Within an ML model of the study of adsorption in HSE06+D4 (starting from r²SCAN's structures), CaAl₆Fe₅Ni₁₅Rh₂(0001) (P3̄m1, No. 164) is found to have an adsorption energy of H by HSE06+D4 of -0.73 eV.